Surrogate-model predictions

4H-CSi, Bi_C-O_C
functional: ML-estimated HSE
binding energy for (Bi_C-O_C)⁺ formed from Bi_C⁺ + O_C⁰ (energy released on pairing): 1.6 eV